Nb3V3B4 in P-3m1 by ML-DFT-r2SCAN -> plasma frequency 3.58 eV